Machine-learning estimates, not calculations

Within ML-estimated r2SCAN meta-GGA, Pᵢ migration in zinc blende CdTe (+1 charge state) is found to have a migration barrier of 0.51 eV.
Within ML-predicted r2SCAN meta-GGA, Ba migration by the interstitial mechanism in LiTaO3 (R3c) (rhombohedral, charge +2) is found to have a migration barrier of 1.99 eV.
Within ML-HSE06 hybrid DFT, Moᵢ migration in zircon-type HfO₄Si (+6 charge state) is found to have a migration barrier of 1.44 eV.
Within ML-r2SCAN meta-GGA, As migration by the interstitial mechanism in ZnSe (F-43m) (zinc-blende, charge -1) is found to have a migration barrier of 0.7 eV.
Within surrogate r2SCAN meta-GGA, Sbᵢ migration in zinc blende AlAs (-1 charge state) is found to have a migration barrier of 0.89 eV.
Within surrogate r2SCAN meta-GGA, migration of the S(Al)–V(Al) pair in fcc Al is found to have a migration barrier of 1.06 eV.
Migration of the O(As)–V(As) pair in zinc blende AsGa (neutral) was studied in ML-r2SCAN meta-GGA, where its migration barrier equals 2.6 eV.
Within surrogate r2SCAN meta-GGA, migration of the Au(Ir)–V(Ir) pair in fcc Ir is found to have a migration barrier of 2.46 eV.